Neural-network predictions (not first-principles results)

ML-r2SCAN predicts that Ca3Sc8SiO17 (space group Amm2) has an electronic permittivity of 3.89.
ML-HSE06 gives ordered Cd0.25Zn0.75S (space group P-43m) an electronic permittivity of 5.20.
ML-r2SCAN predicts that Ca3 O14 Si3 Sn2 Sr1 (space group P2_1) has an electronic permittivity of 3.07.
ML-HSE06 predicts that the thallium vanadium sulfide Tl3VS4 (space group I-43m) has an electronic permittivity of 6.88.
ML-r2SCAN and HSE06 predicts that zircon-type NdVO4 has an electronic permittivity of 3.71.
ML-r2SCAN gives Ba1 Nb1 O6 Sb1 (space group P-31c) an electronic permittivity of 3.68.
ML-HSE06 predicts that the silver copper oxide AgCu3O2 (space group Cmce) has an electronic permittivity of 5.99.
ML-r2SCAN and r2SCAN+rVV10 gives Y(NH3)Cl3 (space group P-1) an electronic permittivity of 2.80.
ML-r2SCAN predicts that C1 O4 Si3 (space group C2/c) has an electronic permittivity by r2SCAN of 2.73.
ML-r2SCAN predicts that Ge3 K6 Mg1 O8 S3 Zn1 (space group P-1) has an electronic permittivity of 2.95.
ML-r2SCAN gives SeO3 (space group R-3c) an electronic permittivity of 6.16.
ML-HSEsol predicts that the magnesium gold hafnium sulfide MgAu2HfS4 (space group C2/c) has an electronic permittivity of 6.47.
ML-r2SCAN gives Gd2 Mn3 S12 Sb4 (space group P2_13) an electronic permittivity of 8.7.
ML-r2SCAN predicts that Cd1 Cu1 P1 Se3 (space group P2_1/m) has an electronic permittivity of 10.2.
ML-HSE06 predicts that the francium gallium fluoride Fr3GaF6 (space group Fm-3m) has an electronic permittivity of 2.32.
ML-r2SCAN gives Ba2CaMoO6 (space group Pmc21) an electronic permittivity by r2SCAN of 4.39.